Predictions of a model fitted to DFT for real and hypothetical materials (not first-principles results).

Compound	Space group	Theory	Electron band mass [m_e]
AlFe3P4O16	#31	ML-r²SCAN+U	24.3
Sb3AsSe5S	#156	ML-r²SCAN+rVV10	0.251